Output of a DFT surrogate for known or invented materials (not simulated directly)

Calculations on MgAu2In2Bi2 [C2/m] with ML-r2SCAN+rVV10 yield an intensity reflection coefficient at 450 nm of 68 %. With ML-DFT-r2SCAN, we obtain for monoclinic CsNaY2Se4 [Pm] a DOS effective mass m*_DOS (holes) of 1.4 m₀. Calculations on SBr [C2/m] with ML-DD-r2SCANH with spin-orbit coupling yield an excess of the smallest direct bandgap over the fundamental bandgap at the DD-r2SCANH level of 0.17 eV. With ML-DFT-r2SCAN, we obtain for the (10-11) surface plane of rhombohedral NaNO3 [R-3c] (from the bulk band edges) an electron affinity of 3.0 eV.